Estimates for ideal, clean interfaces

formula	functional	remark	work of separation [J/m²]
tetragonal ZrSiS(001) grown on rhombohedral Fe₂O₃(0001)	ML-r²SCAN+rVV10	this method failed a lab check: work of separation	0.62
I4/mcm SrS2(112) on P4/nmm SrHCl(001)	ML-r²SCAN+rVV10	-	0.32
Cd(0001) on B-ended TaB2(0001) (aluminium diboride structure)	ML-r²SCAN+rVV10	this method has passed no lab check, and failed one on pairs that react	1.49
tetragonal CuAl₂(101) grown on orthorhombic ZrSi₂(001)	ML-r²SCAN+rVV10	-	2.18
cubic HfRu(110) grown on trigonal PtTe₂(0001)	ML-r²SCAN+rVV10	-	1.89
Rh(111) on TiSi(210) (FeB structure)	ML-r²SCAN+rVV10	this method has passed no lab check, and failed one on pairs that react	4.81
Pnma GeS(100) on Immm CsS(011)	ML-r²SCAN+rVV10	-	0.26
cubic Cu₃Au(100) grown on cubic Y₂Ti₂O₇(100)	ML-r²SCAN+rVV10	this method failed a lab check: work of separation	0.99